crystal	symmetry	theory	E_form [eV/atom]
Zr5Al2GeN	P-3m1	ML-r2SCAN	-0.85